Values estimated by a neural network for real and hypothetical materials (not first-principles results)

| compound | space group | theory | predicted VBM–CBM gap [eV] |
|---|---|---|---|
| Ga1 Na2 Rb3 S4 | P21/c | ML-HSE | 3.67 |